Neural-network predictions for possibly hypothetical materials:

| Formula | Symmetry | System | Method | Result |
|---|---|---|---|---|
| SrGe2B2O8 | Pnma | (101) surface, from the bulk band edges | ML-r2SCAN | IP 7.12 eV |
| Sc3AsOS | P21/m | - | ML-r2SCAN | bulk resistivity at room temperature 73 μΩ cm |